Estimates for ideal, clean interfaces

Calculations on P63/mmc Ti(10-10) on P-3m1 MgBr2(0001) with estimated r2SCAN+rVV10 (remark: this method failed a lab check: work of separation) yield a work of separation per unit area of 0.34 J/m². Calculations on cubic ruthenium aluminide (100) grown on tetragonal AlGaAs2 (100) [zincblende (110)] with estimated r2SCAN+rVV10 (remark: this method failed a lab check: work of separation) yield a work of separation per unit area of 4.08 J/m². With estimated r2SCAN+rVV10, we obtain for Pm-3n Nb3Sn(111) on Pnma IrSi(010) a work of separation per unit area of 3.94 J/m². With estimated r2SCAN+rVV10, we obtain for Pm-3m LaB6(111) on P63/mmc MoTe2(0001) (remark: this method failed a lab check: work of separation) a work of separation per unit area of 0.46 J/m². With estimated r2SCAN+rVV10, we obtain for tetragonal InGaAs2 (100) [zincblende (110)] grown on 3R-CuCrO2 (1-102) a work of separation per unit area of 0.7 J/m². With estimated r2SCAN+rVV10, we obtain for cubic lanthanum hexaboride (111) grown on cubic yttrium hexaboride (111) a work of separation per unit area of 3.39 J/m². Calculations on B3 aluminum antimonide (100) grown on cubic cesium auride (110) with estimated r2SCAN+rVV10 yield a work of separation per unit area of 0.84 J/m². Calculations on full-Heusler Co2MnAl (111) grown on tetragonal Zr2Ni (211) with estimated r2SCAN+rVV10 yield a work of separation per unit area of 4.42 J/m². With estimated r2SCAN+rVV10, we obtain for CsCl-type TiRe (110) grown on tetragonal silver pertechnetate (001) (remark: this method failed a lab check: work of separation) a work of separation per unit area of 3.72 J/m². With estimated r2SCAN+rVV10, we obtain for copper (001) bonded to lithium carbonate (001) (zabuyelite structure) (remark: this method failed a lab check: a work of adhesion's change between two substrates) an interface separation energy of 0.48 J/m². With estimated r2SCAN+rVV10, we obtain for C11b TaNi2 (110) grown on tetragonal CoPt (101) a work of separation per unit area of 4.98 J/m². Calculations on rhombohedral bismuth (0001) grown on hexagonal boron nitride (0001) with estimated r2SCAN+rVV10 (remark: this method failed a lab check: work of separation) yield a work of separation per unit area of 0.32 J/m². Calculations on sodium (110) bonded to barium fluoride (111) (fluorite structure) with estimated r2SCAN+rVV10 (remark: this method failed a lab check: a work of adhesion's change between two substrates) yield an interface separation energy of 0.28 J/m². Calculations on hexagonal AuSn (0001) grown on tetragonal ditantalum silicide (112) with estimated r2SCAN+rVV10 yield a work of separation per unit area of 3.29 J/m². Calculations on thallium (0001) bonded to palladium silicide (10−11) (Fe2P structure) with estimated r2SCAN+rVV10 (remark: this method has passed no lab check, and failed one on pairs that react) yield an interface separation energy of 1.59 J/m². With estimated r2SCAN+rVV10, we obtain for cubic calcium oxide (100) grown on α-Li2O (111) a work of separation per unit area of 0.52 J/m².